| Crystal | Symmetry | Theory | Remark | Estimated band gap [eV] |
|---|---|---|---|---|
| rhombohedral Zn4Mg2O9 | R-3c | ML-HSE06 hybrid DFT | - | 2.82 |
| RbLiSc2I4F4 | Cm | ML-HSE06 hybrid DFT | - | 3.25 |
| monoclinic MoRbCsSe4 | P21/m | ML-HSE06 hybrid DFT | - | 1.82 |
| monoclinic NbGaO4 | P2/c | ML-GW (G₀W₀@r2SCAN) | - | 4.92 |
| La2MgPtO6 | P1 | ML-GW (G₀W₀@r2SCAN) | - | 3.93 |
| Sr2PdTiO6 | P21/c | ML-HSE06 hybrid DFT | - | 2.30 |
| rhombohedral CoFe7Ga18Si5 | R-3 | ML-GW (G₀W₀@r2SCAN) | - | 0.18 |
| hexagonal GaIrHf | P-62m | ML-HSE06 hybrid DFT | - | 0.00 |
| AgPdF4 | P21/c | ML-HSE06 hybrid DFT | - | 1.46 |
| orthorhombic NiNbCs2S4 | Fddd | ML-G0W0 with spin-orbit coupling | - | 2.19 |
| LiBiZnF6 | P-31c | ML-HSE06 hybrid DFT | - | 6.01 |
| tetragonal Ni2AgN4F5 | I4/mmm | ML-HSE06 hybrid DFT | - | 4.13 |
| Cr25AgS24 | Immm | ML-HSE06 hybrid DFT | - | 0.00 |
| orthorhombic HgLaFrSe3 | Cmcm | ML-HSE06 hybrid DFT | - | 2.21 |
| K2Zn17Ru4O31 | P1 | ML-HSE06 hybrid DFT | - | 0.99 |
| tetragonal TlKTe | P4/nmm | ML-HSE06+D3 | - | 1.52 |
| monoclinic AsH4AlF4 | C2 | ML-HSE06 hybrid DFT | - | 6.35 |
| monoclinic KSbAs2Se6 | P21 | ML-HSE06 hybrid DFT | - | 1.95 |
| trigonal ZrPuYRb3S6 | P-3m1 | ML-HSE06 hybrid DFT | - | 0.00 |
| Sr2HoSbO6 | P21/c | ML-GW (G₀W₀@r2SCAN) | 4f levels left out | 6.51 |
| orthorhombic ScNaBr4 | Cmmm | ML-HSEsol | - | 3.79 |
| GdLaO3 | Ibca | ML-G0W0 with spin-orbit coupling | - | 5.44 |
| monoclinic Sr4GeBr4 | C2/m | ML-HSE06 hybrid DFT | - | 1.02 |
| trigonal Sn5Te4 | P-3m1 | ML-HSE06 hybrid DFT | - | 0.00 |